ML estimates for possibly hypothetical materials (not first-principles results).

ML-r²SCAN+rVV10 with HSE06 band edges gives a Ca2N contact to single-layer BiOBr (remark: this method failed a lab check) an n-type Schottky barrier of -0.67 eV.